Machine-learning estimates, not calculations

monoclinic hafnium oxide (P2<sub>1</sub>/c, No. 14), F<sub>O</sub>-Cr<sub>i</sub> complex
functional: ML-estimated HSE06 hybrid DFT
remark: shallow levels aren't counted
E(2+/3+) - E<sub>VBM</sub>: 2.54 eV

corundum (alumina), Cd<sub>Al</sub>-Vac<sub>O</sub> complex
functional: ML-estimated HSE06 hybrid DFT
E<sub>b</sub> for Cd<sub>Al</sub>′ + Vac<sub>O</sub>′ ⇌ (Cd<sub>Al</sub>-Vac<sub>O</sub>)′′ (positive if bound): 1.38 eV

4H-silicon carbide, In<sub>Si</sub>-Sc<sub>Si</sub> complex
functional: estimated HSE06 hybrid DFT
E<sub>b</sub> for neutral defects (positive if bound): 0.17 eV

monoclinic zirconia, Cu<sub>Zr</sub>-N<sub>i</sub> complex
functional: ML-HSE06 hybrid DFT
E<sub>b</sub> for neutral defects (positive if bound): 4.06 eV

hexagonal gallium nitride, As<sub>Ga</sub>-Na<sub>Ga</sub> complex
functional: estimated HSE06 hybrid DFT
remark: shallow levels aren't counted
E<sub>CBM</sub> - E(0/+): 2.75 eV

wurtzite aluminum nitride (P6<sub>3</sub>mc, No. 186), As<sub>N</sub>-Zn<sub>Al</sub> complex
functional: ML-predicted HSE06 hybrid DFT
remark: shallow levels aren't counted
E(+/2+) - E<sub>VBM</sub>: 1.08 eV

wurtzite zinc oxide, Co<sub>i</sub>-Fe<sub>i</sub> complex
functional: ML-predicted HSE06 hybrid DFT
E<sub>b</sub> for Fermi energy at the conduction band edge (positive if bound): 0.15 eV

zincblende zinc telluride, interstitial Pt (Pt<sub>i</sub>) diffusion, neutral
functional: estimated r2SCAN meta-GGA
migration barrier: 0.63 eV

HfZrO4 (Pc), Sr on Zr's site next to W on Hf's site, an ordered alloy
functional: surrogate HSE06 hybrid DFT
E<sub>b</sub> for Sr<sub>Zr</sub>′′ + W<sub>Hf</sub>′′′ ⇌ (Sr<sub>Zr</sub>-W<sub>Hf</sub>)′′′′′ (positive if bound): -0.53 eV